These calculated values have been blurred a little, so none is exact

* zinc telluride ZnTe, H-vacancy pair (H(i)–v(Zn)): approximate HSE06 (remark: v_Zn–H_i(-3) is lower with its parts further apart) E(−/3−) - E_VBM 2.08 eV
* zinc-blende GaAs (F-43m), Sn on Ga's site next to Sn on Ga's site: approximate HSE06 E_bind (neutral defects, positive means attraction) 0.06 eV
* α-quartz SiO2 (P3221), B on Si's site next to C on O's site: approximate HSE06 E_bind (B(Si)^- + C(O)^2+ → (B(Si)–C(O))^+, positive means attraction) 5.18 eV
* β-Ga2O3, Be-Be pair (BeGa–BeGa): approximate HSE06 E(−/2−) - E_VBM 1.44 eV
* magnesium oxide MgO, diffusion of interstitial Cr, q = +1, unpaired electrons: 5: approximate r2SCAN 3D migration barrier 0.38 eV
* sapphire (Al2O3), Hf-F pair (HfAl–FO): approximate HSE06 E(0/−) - E_VBM 6.04 eV
* gallium nitride GaN, Mg-for-Ga substitution (MgGa): approximate HSE06 E(0/−) - E_VBM -0.2 eV
* rhombohedral LiTaO3, diffusion of interstitial vanadium, q = +2, unpaired electrons: 3: approximate r2SCAN 3D migration barrier 2.08 eV
* diamond cubic Si (Fd-3m), Pt on Si's site next to interstitial Na: approximate HSE06 E_bind (Fermi level in the middle of the gap, positive means attraction) 0.32 eV
* gallium antimonide GaSb, vacancy-Be pair (VSb–BeGa): approximate HSE06 (remark: the host may rearrange around Be_Ga–v_Sb(-2)) E(0/2−) - E_VBM 1.01 eV
* rutile GeO2, diffusion of interstitial Ru, q = +2: approximate r2SCAN [1 0 0] migration barrier 2.93 eV
* ferroelectric orthorhombic HfO2, Al-Al pair (AlHf–AlHf): approximate HSE06 E_bind (Fermi level in the middle of the gap, positive means attraction) 0.35 eV
* rhombohedral perovskite LaAlO3, Si-Mg pair (SiAl–MgAl): approximate HSE06 E_bind (Mg(Al)^- + Si(Al)^+ → (Mg(Al)–Si(Al))^0, positive means attraction) 0.07 eV
* cadmium telluride CdTe, vacancy-Ag pair (VTe–AgCd): approximate HSE06 E_bind (neutral defects, positive means attraction) 1.48 eV
* hexagonal La2O3, diffusion of interstitial W, q = +2: approximate r2SCAN ΔE_m for migration in the (0 0 1) plane 1.63 eV
* monoclinic ZrO2 (P2_1/c), Sc-Nb pair (ScZr–NbZr): approximate HSE06 E(−/2−) - E_VBM 4.71 eV